Ag (100)–ML ZrSe2 interface by ML-r2SCAN+rVV10 with HSE06 band edges (remark: this method failed a lab check) -> Schottky barrier height for electrons 0.23 eV
Sc2TiWN4 [#59] by ML-HSE06 -> predicted electronic band gap 0.00 eV
Sr3MgIn2Ga6F32 [C2/m] by ML-HSE06 -> electronic dielectric constant 2.15
Rb2NaAlO3 [#2] by ML-r2SCAN and r2SCAN+rVV10 -> εs 8.0